# ML estimates (not first-principles results)

O-terminated diamond (001)–YPd3 interface by ML-r2SCAN with HSE06 band edges (remark: this method failed a lab check) -> electron barrier 3.9 eV
junction between In0.1875Al0.0625Ga0.75As and Ga0.75In0.25As grown on InP(001) by ML-HSE06 + SOC (remark: this method failed a lab check) -> electron barrier from the first layer into the second -0.1 eV
junction between Al0.5625Ga0.4375As0.5Sb0.5 and Mg0.625Hg0.375S grown on InAs(001) by ML-HSE06 + SOC (remark: this method failed a lab check) -> hole barrier from the first layer into the second 1.4 eV
Ni2V2O7 (P-1, no. 2) by ML-DFT (r2SCAN) (remark: without LO-TO splitting) -> top optical phonon 930 cm-1
Y4GeSe2S (Imma, no. 74) by ML-hybrid DFT (HSE06) -> predicted band gap 0.0 eV
Ti3NiIr (P-1, no. 2) by ML-DFT (r2SCAN) -> plasma frequency 2.4 eV
cubic GaN (110)/monoclinic ScAl3N4 (010) [wurtzite (11-20)] interface by ML-r2SCAN+rVV10 with HSE06 band edges -> valence offset (film less substrate) 0.5 eV
amorphous S58Ti30Y12 oxynitride with 16% N by an ML model of a learned potential -> density 3.6 g/cm³
Be4CuNi3Se8 (I4mm, no. 107) by ML-DFT (r2SCAN) -> plasma frequency 1.7 eV
BaMg2N2 (P42/nmc, no. 137), La substituting for Ba (La_Ba) by ML-DD-RSH-CAM (remark: further charges may be stable) -> transition level above valence band (0/-1) 2.9 eV
MgSc2AgN3O4 (R3m, no. 160), evaluated at temperature T = 300 K by ML-DFT (r2SCAN) -> isotopically pure lattice thermal conductivity 7 W/(m K)
ScNi15Ge4 (P4/mmm, no. 123) by ML-DFT (r2SCAN) -> energy of formation -0.3 eV/atom
Lu12In3Ge (P-3m1, no. 164) by ML-DFT (r2SCAN) -> shear modulus 37 GPa
Cd2P2O7 (P-1) by ML-DFT (r2SCAN) -> mean linear thermal expansion at 300 K 8 ppm/K
Ba2Sr2Ce3O10 (I4/mmm) by ML-DFT (r2SCAN) -> static permittivity 36
Ba2ZnGe2O7 (P-421m, no. 113), N substituting for O (N_O) by ML-DD-RSH-CAM (remark: further charges may be stable) -> transition level above valence band (0/-1) 3.9 eV
Zr3Au on F-terminated diamond(111) by ML-r2SCAN with HSE06 band edges (remark: this method failed a lab check) -> electron barrier 0.4 eV
NiCo2Se4 (C2/m) by ML-r2SCAN+D4 -> bulk modulus 89 GPa
c-BN (110)–Zr5Ge3 interface by ML-DFT (r2SCAN) -> interface energy 3.1 J/m²
NiRhSnTe (P21/m, no. 11) by ML-DFT (r2SCAN) -> phonon-limited resistivity at 300 K 27 μΩ cm
In (101) coating on SrO (001) by ML-r2SCAN+rVV10 (remark: this method failed a lab check) -> work of separation 0.7 J/m²
Ti3RhIr2Ga3 (P-62m, no. 189) by ML-DFT (r2SCAN) -> bulk modulus 193 GPa
junction between PbGe0.75Zr0.25O3 and CaGe0.25Ti0.75O3 grown on SrTiO3(001) by an ML model of a dielectric-dependent hybrid + SOC (remark: this method failed a lab check) -> electron barrier from the first layer into the second 0.0 eV
orthorhombic GeS (100)/cubic MgS (100) interface, lattice match 4 by ML-r2SCAN+rVV10 with HSE06 band edges -> valence offset (film less substrate) 0.8 eV